Compound, Space group, System, Theory, Remark, Result
RhTa5, #65, -, ML-r2SCAN, -, bulk modulus 222 GPa
NH4Cd2ClF4, #15, -, ML-r2SCAN, -, electronic dielectric permittivity ε_el (r2SCAN meta-GGA) 2.63
CoGa on amorphous SiO2, -, -, ML-r2SCAN, a learned potential made the glass, W_sep (unrelaxed) 0.11 J/m2
Co4Ga3Zn4AlO16, #46, -, ML-r2SCAN, without LO-TO splitting, ω_max(Γ) 739 cm^-1
amorphous Fe66Zr34 oxynitride with 32% N, -, -, ML-r2SCAN+rVV10, a learned potential made the glass, formation energy relative to the pure elements -2.04 eV per atom
Bi solute in Ag at 450 K, -, -, ML-r2SCAN, -, intergranular segregation free energy -0.36 eV
cubic GeTe(100) covered by trigonal ZrSe2(0001), -, -, ML-r2SCAN+rVV10 with HSE06 band edges, -, valence-band offset (ZrSe2 minus GeTe) -0.90 eV
Zn3Ca2Pt2, #72, (110)-oriented surface, ML-r2SCAN, -, work function φ 3.14 eV